These calculated values have been blurred a little, so none is exact.

Entry for Ga on Mg's site next to Sc on Mg's site in MgO (Fm-3m): approximate HSE06 hybrid DFT E_bind (isolated defects minus complex) for neutral defects = 1.24 eV.
Within approximate HSE06 hybrid DFT, the E_bind (isolated defects minus complex) for neutral defects for the Al–vacancy complex (Al_{Ge}–V_{O}) in hexagonal germania comes to 1.63 eV.
Estimated E_bind (isolated defects minus complex) for neutral defects for the Mg–Li complex (Mg_{Si}–Liᵢ) in α-quartz silicon dioxide (P3₂21, #154) (remark: the host may rearrange around Mg_Si(0)) (approximate HSE06 hybrid DFT): 6.94 eV.
With exchange and correlation described by approximate HSE06 hybrid DFT, the E_bind (isolated defects minus complex) for neutral defects for the Lu–Mg complex (Lu_{Hf}–Mg_{Hf}) in monoclinic hafnia (P2₁/c, #14) (remark: the host may rearrange around Lu_Hf–Mg_Hf(0)) is 1.2 eV.
The short answer is that the approximate HSE06 hybrid DFT E_bind (isolated defects minus complex) for neutral defects for In on Si's site next to interstitial Cr in diamond cubic Si (Fd-3m) is 1.46 eV.
With the approximate HSE06 hybrid DFT functional, the E_bind (isolated defects minus complex) for neutral defects for the Sn–Sn complex (Sn_{Ga}–Sn_{Ga}) in monoclinic gallium(III) oxide works out to -0.73 eV.
Applied to the F–Ti complex (F_{O}–Ti_{Ga}) in monoclinic gallium(III) oxide, approximate HSE06 hybrid DFT gives the E_bind (isolated defects minus complex) for neutral defects as 0.2 eV.
Entry for the Li–vacancy complex (Li_{Zn}–V_{O}) in ZnO (zinc(II) oxide) (remark: a level of Li_Zn(0) may be missing; Li_Zn probably holds its hole too weakly here): approximate HSE06 hybrid DFT E_bind (isolated defects minus complex) for neutral defects = about 2.2 eV.
This section concerns Se on Si's site next to Te on Si's site in diamond cubic Si (Fd-3m), whose E_bind (isolated defects minus complex) for neutral defects in approximate HSE06 hybrid DFT is about 1.67 eV.
The predicted E_bind (isolated defects minus complex) for neutral defects for Sc on Ti's site next to Sc on Ti's site in tetragonal SrTiO3 (I4/mcm) (remark: sensitive to the host's soft mode; the perfect host can distort, which the reference lacks), using approximate HSE06 hybrid DFT, is 0.34 eV.
With exchange and correlation described by approximate HSE06 hybrid DFT, the E_bind (isolated defects minus complex) for neutral defects for Zr on Y's site next to Zr on Y's site in cubic Y2O3 (Ia-3) is about 0.29 eV.
For reference, the approximate HSE06 hybrid DFT E_bind (isolated defects minus complex) for neutral defects for the Ti–H complex (Ti_{Si}–Hᵢ) in beta-silicon nitride is 1.0 eV.
With exchange and correlation described by approximate HSE06 hybrid DFT, the E_bind (isolated defects minus complex) for neutral defects for the N–Na complex (N_{O}–Na_{Zn}) in ZnO (zinc(II) oxide) (remark: a level of Na_Zn may be missing) is about 1.14 eV.
For the Ti–Zr complex (Ti_{Hf}–Zr_{Hf}) in HfO₂ (hafnia) (Pca2₁, #29), the approximate HSE06 hybrid DFT E_bind (isolated defects minus complex) for neutral defects is about 0.01 eV.
System: the As–Ca complex (As_{N}–Ca_{Ga}) in GaN (gallium(III) nitride) (remark: As_N–Ca_Ga can rearrange into a lower defect); functional: approximate HSE06 hybrid DFT; E_bind (isolated defects minus complex) for neutral defects: about 0.90 eV.
Property: E_bind (isolated defects minus complex) for neutral defects; system: F on O's site next to La on Hf's site in HfZrO4 (Pc, an ordered alloy); approximate HSE06 hybrid DFT value: about 5.33 eV.
